Rough figures, taken from calculations and perturbed at random

Q: What does approximate HSE06 give for a vacancy of O next to interstitial H in alpha-Al2O3 in R-3c?
A: The (-/3-) transition level above the valence band is 7.62 eV.

Task: estimate the approximate HSE06 result for a Ta atom occupying a Hf lattice site paired with an Y atom occupying a Hf lattice site in m-HfO2.
Answer: association energy (positive if bound) for Ta_Hf⁺ + Y_Hf⁻ -> (Ta_Hf-Y_Hf)⁰ 0.52 eV

Q: What does approximate HSE06 give for the H interstitial paired with the H interstitial in wurtzite ZnO in P63mc, No. 186?
A: The (2+/0) transition level above the valence band is 2.72 eV.

Q: What does approximate HSE06 give for In on Ge's site next to N on Ge's site in diamond-cubic Ge in Fd-3m?
A: The association energy (positive if bound) for In_Ge⁻ + N_Ge⁺ -> (In_Ge-N_Ge)⁰ is 1.67 eV.

Q: What does approximate HSE06 give for a Mn atom occupying a Ga lattice site paired with a Ga self-interstitial in wurtzite GaN (remark: Mn_Ga–Ga_i(+2) has rearranged away from the named sites; Mn_Ga–Ga_i(+1) has rearranged away from the named sites)?
A: The (2+/+) double donor level below the conduction band is 0.39 eV.

Task: estimate the approximate HSE06 result for a Cd atom occupying an In lattice site paired with a Mg atom occupying an In lattice site in cubic InP in F-43m, No. 216.
Answer: (-/2-) double acceptor level below the conduction band 1.88 eV

Q: What does approximate HSE06 give for a N atom occupying an O lattice site paired with an O vacancy in cassiterite (SnO2) (remark: N_O–v_O(+6) may not be converged; the host may rearrange around N_O–v_O(+6); N_O(+4) may not be converged; the host may rearrange around N_O(+4))?
A: The association energy (positive if bound) for N_O⁴⁺ + V_O²⁺ -> (N_O-V_O)⁶⁺ is -1.63 eV.

Task: estimate the approximate HSE06 result for a Sn atom occupying an In lattice site paired with a Sn atom occupying an In lattice site in CuAu-I ordered In0.5Ga0.5As in P-4m2, No. 115 (ordered alloy structure) (remark: Sn_In–Sn_In(+2) can rearrange into a lower defect).
Answer: association energy (positive if bound) for neutral defects 0.08 eV

Q: What does approximate r2SCAN give for Li interstitial migration in cubic Y2O3 in Ia-3, No. 206 (bixbyite, charge state +1)?
A: The ΔE_m for 3D migration is 0.32 eV.

Task: estimate the approximate HSE06 result for a Sr atom occupying a La lattice site paired with a Zr atom occupying a La lattice site in A-type La2O3.
Answer: association energy (positive if bound) for E_F = E_v + E_g/2 0.18 eV

Q: What does approximate HSE06 give for a Si atom occupying a B lattice site paired with a Si atom occupying a B lattice site in c-BAs?
A: The association energy (positive if bound) for Si_B⁺ + Si_B⁺ + 2 e⁻ -> (Si_B-Si_B)⁰ is 0.28 eV.

Q: What does approximate HSE06 give for a B atom occupying a Si lattice site paired with a Si vacancy in 4H-SiC (remark: B_Si–v_Si can rearrange into a lower defect; v_Si can rearrange into a lower defect)?
A: The association energy (positive if bound) for B_Si⁻ + V_Si²⁻ -> (B_Si-V_Si)³⁻ is -0.63 eV.

Task: estimate the approximate HSE06 result for a N atom occupying an O lattice site paired with the H interstitial in periclase (MgO).
Answer: (0/2-) transition level above the valence band 6.33 eV

Q: What does approximate HSE06 give for a B atom occupying a Si lattice site paired with a N atom occupying an O lattice site in tetragonal HfSiO4 in I41/amd, No. 141?
A: The association energy (positive if bound) for B_Si⁻ + N_O⁰ -> (B_Si-N_O)⁻ is -0.17 eV.

Q: What does approximate HSE06 give for a Cl atom occupying an O lattice site paired with a Ga atom occupying a Zr lattice site in monoclinic ZrO2?
A: The association energy (positive if bound) for neutral defects is 5.54 eV.

Task: estimate the approximate HSE06 result for a Zn atom occupying a Ga lattice site paired with a Sb vacancy in GaSb-I (remark: the host may rearrange around Zn_Ga–v_Sb(-2); v_Sb(-1) can rearrange into a lower defect; v_Sb can rearrange into a lower defect).
Answer: association energy (positive if bound) for n-type limit, E_F = E_c 0.25 eV

Task: estimate the approximate HSE06 result for a Be atom occupying an Al lattice site paired with a C atom occupying a N lattice site in wurtzite AlN in P63mc, No. 186.
Answer: association energy (positive if bound) for Be_Al⁻ + C_N⁻ -> (Be_Al-C_N)²⁻ -1.4 eV

Task: estimate the approximate HSE06 result for a Mg atom occupying a Zn lattice site paired with a Zn vacancy in monoclinic InGaZnO4 in P2/m, No. 10 (ordered alloy structure).
Answer: association energy (positive if bound) for E_F = E_v + E_g/2 0.04 eV

Task: estimate the approximate HSE06 result for O on As's site next to a vacancy of As in zinc-blende AlAs in F-43m (remark: the host may rearrange around O_As–v_As(+1); the host may rearrange around O_As–v_As(0); O_As–v_As can rearrange into a lower defect).
Answer: (+/0) donor level below the conduction band 1.21 eV

Task: estimate the approximate HSE06 result for a N atom occupying an O lattice site paired with a Sr atom occupying a La lattice site in rhombohedral perovskite LaAlO3 (remark: the host may rearrange around N_O–Sr_La(+1)).
Answer: (+/-) transition level above the valence band 1.53 eV

Q: What does approximate r2SCAN give for H interstitial migration in monoclinic Ga2O3 in C2/m, No. 12 (β-phase, charge state +1)?
A: The barrier to migration in the [0 1 0] direction is 0.27 eV.

Q: What does approximate r2SCAN give for Br migration by the interstitial mechanism in HfZrO4 in Pc (ordered ferroelectric, charge -1) (remark: In r2SCAN a form with the displaced host atom further from the guest, or the host further rearranged, lies up to 0.6 eV below the lowest compact form)?
A: The barrier to migration in the [1 0 0] direction is 1.26 eV.

Task: estimate the approximate HSE06 result for substitutional Ag paired with the H interstitial in diamond cubic Si.
Answer: (0/-) acceptor level above the valence band 0.46 eV

Q: What does approximate HSE06 give for an O atom occupying a N lattice site paired with a N vacancy in beta-Si3N4?
A: The association energy (positive if bound) for p-type limit, E_F = E_v is -1.69 eV.